Rough figures, taken from calculations and perturbed at random

With approximate HSE06, we obtain for Nb on Zr's site next to Sc on Zr's site in monoclinic ZrO2 (P21/c) a -1/-2 ionization level above the VBM of 4.56 eV.
With approximate HSE06, we obtain for Cu occupying one Ga site as a nearest neighbour of Ga at a site normally held by As in zinc-blende GaAs (remark: Cu_Ga–Ga_As can rearrange into a lower defect) a ε(0/-1) − E_V of 0.62 eV.
With approximate HSE06, we obtain for a Mg atom occupying a Cu site in cuprite (Cu2O) (remark: the host may rearrange around Mg_Cu(-1)) a transition level above valence band (0/-1) of 1.72 eV.
With approximate HSE06, we obtain for a complex of substitutional Si on the Ga sublattice and Si at a Ga site in zinc-blende GaP (F-43m) a transition level above valence band (+1/0) of 2.08 eV.
With approximate HSE06, we obtain for a vacant Ca site paired with a vacancy left by a missing Ca atom at nearest-neighbour distance in fluorite CaF2 (remark: the host may rearrange around v_Ca–v_Ca(-2); v_Ca–v_Ca(-3) may not be converged) a -2/-3 level relative to the VBM of 3.34 eV.
With approximate HSE06, we obtain for interstitial H in cubic BN a transition level above valence band (+1/0) of 3.94 eV.
Calculations on a nearest-neighbor pair of O at a N site and C replacing a N atom in wurtzite GaN with approximate HSE06 yield a location of ε(+1/0) above the valence band edge of 0.15 eV.
Calculations on a complex of a Cl_Se substitution and a V_Zn vacancy in zinc-blende ZnSe with approximate HSE06 (remark: the host may rearrange around Cl_Se–v_Zn(+1)) yield a +1/-1 charge-state transition energy above the VBM of 0.28 eV.
Calculations on the Sr-on-Hf substitution directly beside C on the O sublattice in ferroelectric orthorhombic HfO2 with approximate HSE06 (remark: C_O–Sr_Hf(+5) has rearranged away from the named sites; C_O–Sr_Hf(+5) may not be converged; C_O–Sr_Hf(+4) has rearranged away from the named sites; C_O–Sr_Hf(+4) may not be converged) yield a transition level for +5/+4 relative to the VBM of 0.87 eV.
Calculations on Ga on Al's site next to N on O's site in α-Al2O3 with approximate HSE06 (remark: Ga_Al–N_O(+4) may not be converged) yield a thermodynamic +4/+3 level above the valence band of 0.14 eV.
Calculations on the Fe_Ti-V_O complex in tetragonal SrTiO3 with approximate HSE06 (remark: sensitive to the host's soft mode; the perfect host can distort, which the reference lacks) yield a thermodynamic charge transition level (+2/+1) from the valence band of 1.34 eV.
With approximate HSE06, we obtain for the Zn_Si-C_i pair in silicon (remark: Zn_Si–C_i(0) can rearrange into a lower defect; Zn_Si–C_i(0) has rearranged away from the named sites; the host may rearrange around Zn_Si–C_i(0); Zn_Si–C_i can rearrange into a lower defect) a ε(0/-1) above the valence band maximum of 1.24 eV.
Calculations on lanthanum in place of one hafnium atom paired with substitutional scandium on the hafnium sublattice in Hf0.5Zr0.5O2 in hafnia's polar orthorhombic form, with Hf and Zr in alternate (001) planes with approximate HSE06 (remark: the host may rearrange around La_Hf–Sc_Hf(+1); the host may rearrange around La_Hf–Sc_Hf(0)) yield a transition level for +1/0 relative to the VBM of 0.09 eV.
Calculations on the O monovacancy directly beside F substituting for O in hexagonal La2O3 (P-3m1) with approximate HSE06 yield a ε(-2/-3) − E_V of 5.51 eV.
With approximate HSE06, we obtain for the nearest-neighbour pair of H at an interstitial site and the Ge monovacancy in zinc-blende SiGe (an ordered alloy) (remark: v_Ge–H_i(0) can rearrange into a lower defect; v_Ge–H_i(-1) can rearrange into a lower defect) a thermodynamic 0/-1 level above the valence band of 0.32 eV.
Calculations on Mg on Si's site next to Si on N's site in β-Si3N4 (P63/m) with approximate HSE06 yield a 0/-1 level, VBM-referenced of 3.71 eV.
Calculations on Y on Al's site next to a vacancy of N in wurtzite AlN with approximate HSE06 yield a transition level above valence band (0/-1) of 4.93 eV.
Calculations on the 1NN complex of the H interstitial with N substituting for Ge in diamond-cubic Ge (Fd-3m) with approximate HSE06 (remark: N_Ge–H_i(-1) may not be converged; at or just beyond a band edge in HSE06) yield a ε(-1/-2) − E_V of 0.71 eV.
Calculations on Ti on Hf's site next to a vacancy of Si in HfSiO4 (I41/amd) with approximate HSE06 (remark: the host may rearrange around Ti_Hf–v_Si(+1); a lower state of Ti_Hf–v_Si(+1) may be missing; Ti_Hf–v_Si can rearrange into a lower defect) yield a ε(+1/-1) − E_V of 1.62 eV.
Calculations on the Mg_Al substitutional defect paired with Si on the Al sublattice at nearest-neighbour distance in rhombohedral LaAlO3 (R-3c) with approximate HSE06 yield a transition level above valence band (+2/+1) of 0.06 eV.
With approximate HSE06, we obtain for a nearest-neighbor pair of a Li interstitial and substitutional Ga on the Si sublattice in alpha-quartz SiO2 (P3221) (remark: Ga_Si–Li_i can rearrange into a lower defect) a transition level above valence band (+1/0) of 0.41 eV.
With approximate HSE06, we obtain for an empty Al lattice site in the first coordination shell of the H_i defect in zinc-blende AlAs (remark: v_Al–H_i can rearrange into a lower defect) a (0/-1) level measured from the valence band maximum of 0.59 eV.
With approximate HSE06, we obtain for a complex of a W_In substitution and a vacancy on the Ga site in crystalline InGaZnO4, with Ga and Zn ordered in rows (remark: W_In–v_Ga(0) can rearrange into a lower defect; W_In–v_Ga can rearrange into a lower defect) a +1/0 level, VBM-referenced of 1.16 eV.
Calculations on a vacant C site beside Ga substituting for Si in 4H-SiC with approximate HSE06 yield a transition level above valence band (0/-1) of 2.43 eV.
With approximate HSE06, we obtain for a complex of substitutional N on the O sublattice and the Y vacancy in cubic Y2O3 a transition level above valence band (0/-3) of 3.4 eV.
Calculations on the Hf_In-V_In pair in bixbyite In2O3 (Ia-3) with approximate HSE06 (remark: Hf_In–v_In(+2) can rearrange into a lower defect; the host may rearrange around Hf_In–v_In(+2); the host may rearrange around Hf_In–v_In(+1)) yield a +2/+1 charge-state transition energy above the VBM of 0.05 eV.
With approximate HSE06, we obtain for Nb on W's site next to O on Se's site in bulk 2H-WSe2 a transition level above valence band (0/-1) of 0.31 eV.